Properties predicted by machine learning for possibly hypothetical materials:

We ran ML-DFT (r2SCAN) on Cs<sub>4</sub>H<sub>2</sub>VPS<sub>8</sub> [P1, #1] and found that its E<sub>coh</sub> per atom is 3.46 eV/atom.
When trisilver arsenide (Ag<sub>3</sub>As) [Pmm2, #25] is calculated with ML-DFT (r2SCAN), the θ<sub>D</sub> is 183 K.